{"formula": "cubic Y₂O₃ (110) grown on zircon-type HfSiO₄ (101), fit 3", "xc": "ML-r2SCAN+rVV10", "remark": "this method failed a lab check", "interfacial work of separation [J/m²]": 2.61}